Al3Zn3Ag7Pd2O15 (space group C2)
functional: ML-r²SCAN
bulk modulus: 144 GPa

AgNiS2 (space group R-3m)
functional: ML-HSE
estimated band gap: 0.00 eV

Pd(111) on TeO2(101) (paratellurite structure)
functional: ML-r2SCAN+rVV10
remark: this method failed a lab check
work of separation: 0.98 J/m²

Zn2AlTaO6 (space group Fm-3m)
functional: ML-DD-r2SCANH with spin-orbit coupling
estimated band gap: 5.61 eV

Ti2Si3S (space group Cmcm)
functional: ML-r²SCAN
estimated band gap: 0.00 eV

Rb2Rh2NpS6 (space group C2/m)
functional: ML-r²SCAN
bulk modulus: 45.4 GPa

Ca2AgNb3Sn4 (space group P-4m2)
functional: ML-r²SCAN
bulk modulus: 81 GPa

RbPtNp2S4 (space group Cmcm)
functional: ML-r²SCAN
plasma frequency: 1.16 eV

Y2AlGa2F15 (space group R-3c), (10-110) surface
functional: an ML model of the study of adsorption in HSE06 (starting from r2SCAN's structures)
adsorption energy of CO by HSE06: -0.56 eV

Ni2Sb (space group P4/nmm)
functional: ML-r²SCAN
plasma frequency: 5.06 eV

PtSe2 monolayer in contact with Td-WTe2
functional: ML-r2SCAN+rVV10
unrelaxed work of separation: 0.27 J/m²

Y5Si3 on top of BP(110)
functional: ML-r2SCAN with HSE06 band edges
remark: this method failed a lab check
electron barrier: 1.28 eV

In0.75Ga0.25As0.8125Sb0.1875/In0.5Al0.5As0.9375Sb0.0625 on GaSb(001)
functional: ML-HSE06+SOC
remark: this method failed a lab check
hole barrier from the first layer into the second: 0.23 eV

Au3NbTe4 (space group P-43m), Ti on Nb's site, in the growth that favours it most
functional: ML-r2SCAN+rVV10 with HSE06 band edges
remark: further charges may be stable
formation energy with Fermi level in mid gap: -0.18 eV

Ba2MgBeSi8Ni3As4 (space group P3), Ba migration by the vacancy mechanism, path: the easiest
functional: ML-r2SCAN on a learned potential's paths
migration barrier: 2.04 eV

BeF2 (space group R-3m)
functional: ML-HSE
estimated band gap: 10.29 eV